Estimates, from a fitted model

Columns: ML-estimated average atomic volume [Å³]; ML-estimated Debye temperature Θ_D [K]
Sr11Ge10 is 29.0, 263
molybdenum zinc bromide Mo3ZnBr2 (space group C2/m, No. 12) is 20.2, 226
AsS6IF6 is 21.5, 164
rubidium holmium gold sulfide RbHo2Au3S5 is 24.0, 174
GdNa2RbP2O8 is 13.58, 408
C5H8As6O4B6Cl8 is 16.92, 207
Al2(CrO4)3 is 13.44, 463
hafnium copper oxide Hf6CuO2 is 16.41, 301
GeAsH10C11O9 is 10.82, 277
cadmium ytterbium oxide CdYb2O4 (space group Pnma, No. 62) is 13.61, 354
In5H12C2NO10 is 10.87, 309
Ca3Be2V4H10O20 is 10.29, 470
HfOF2 is 11.97, 377
Yb-Ni compound Yb7Ni3 is 26.6, 155
Tb2Si2S2O5 is 15.68, 400
K2V2CuP2O12 is 13.71, 378
zirconium hafnium telluride Zr0.96Hf0.04Te2 (space group P-3m1, No. 164) is 29.6, 187
Na3Cr3H5N is 12.26, 377
cerium bismuth bromide Ce5Bi3Br is 31.0, 163
Gd3TaCl3O6 is 15.17, 335
KCdAsO4 is 15.42, 302
Zr-Pt-Al compound ZrPtAl is 17.48, 290
DyGeI5O16 is 15.15, 254
FeH2ClO2 is 12.32, 343